Q: What does ML-DFT-r2SCAN give for amorphous Sc34Co26La22Zr18 oxynitride with 14% N (remark: a learned potential made the glass)?
A: The static relative permittivity is 22.0.

Task: estimate the ML-DFT-r2SCAN result for RbCaVO4 (P21/m) (remark: without LO-TO splitting).
Answer: top zone-centre optical mode 901 cm-1

Q: What does ML-HSE06 with spin–orbit coupling give for the GaP0.125As0.875/In0.3125Al0.125Ga0.5625P heterojunction grown on InP(001) (remark: this method failed a lab check)?
A: The CBO (In0.3125Al0.125Ga0.5625P relative to GaAs0.875P0.125) is 0.34 eV.

Q: What does ML-DFT-r2SCAN give for Sr5Ca4MgTe10 (P-1)?
A: The optical dielectric constant is 5.68.